amorphous Zn61As31Mg4Ga4 oxide
functional: ML-r²SCAN+rVV10
remark: a learned potential made the glass
density: 5.0 g/cm³

glassy zirconium lanthanum oxynitride (Zr$_{0.58}$La$_{0.42}$O$_{0.716}$N$_{0.716}$)
functional: ML-r²SCAN+rVV10
remark: a learned potential made the glass
density: 5.8 g/cm³

glassy Al$_{0.43}$Si$_{0.33}$Ti$_{0.13}$B$_{0.11}$O$_{1.73}$
functional: ML-r²SCAN+rVV10
remark: a learned potential made the glass
density: 2.7 g/cm³

glassy Se$_{0.49}$Si$_{0.39}$S$_{0.12}$
functional: ML-r²SCAN+rVV10
remark: a learned potential made the glass
density: 3.0 g/cm³

amorphous Bi61Te35Ge4 oxide
functional: ML-r²SCAN+rVV10
remark: a learned potential made the glass
density: 7.4 g/cm³

glassy Sn$_{0.82}$Se$_{0.13}$Au$_{0.05}$
functional: ML-r²SCAN+rVV10
remark: a learned potential made the glass
density: 6.1 g/cm³

glassy Te$_{0.52}$S$_{0.31}$W$_{0.17}$
functional: ML-r²SCAN+rVV10
remark: a learned potential made the glass
density: 5.5 g/cm³

amorphous Ba72Zr28 oxide
functional: ML-r²SCAN+rVV10
remark: a learned potential made the glass
density: 5.4 g/cm³

glassy Si$_{0.65}$Al$_{0.22}$B$_{0.13}$O$_{1.82}$
functional: ML-r²SCAN+rVV10
remark: a learned potential made the glass
density: 2.3 g/cm³

glassy silicon aluminum oxynitride (Si$_{0.81}$Al$_{0.19}$O$_{0.346}$N$_{1.039}$)
functional: ML-r²SCAN+rVV10
remark: a learned potential made the glass
density: 3.0 g/cm³

glassy Bi$_{0.34}$Zr$_{0.33}$Ti$_{0.18}$Lu$_{0.15}$O$_{1.75}$
functional: ML-r²SCAN+rVV10
remark: a learned potential made the glass
density: 7.0 g/cm³

melt-quenched amorphous Fe$_{0.67}$B$_{0.14}$Ni$_{0.11}$Si$_{0.08}$
functional: ML-DFT-r2SCAN
remark: a learned potential made the glass
density: 7.3 g/cm³

glassy Al$_{0.55}$Si$_{0.29}$Zn$_{0.16}$O$_{1.56}$
functional: ML-r²SCAN+rVV10
remark: a learned potential made the glass
density: 3.2 g/cm³

glassy Nb$_{0.67}$Si$_{0.22}$P$_{0.11}$O$_{2.39}$
functional: ML-r²SCAN+rVV10
remark: a learned potential made the glass
density: 3.5 g/cm³

melt-quenched amorphous Fe$_{0.67}$Hf$_{0.16}$Rh$_{0.1}$Si$_{0.07}$
functional: ML-DFT-r2SCAN
remark: a learned potential made the glass
density: 9.4 g/cm³

glassy Si$_{0.84}$B$_{0.16}$O$_{x}$
functional: ML-r²SCAN+rVV10
remark: a learned potential made the glass
density: 2.1 g/cm³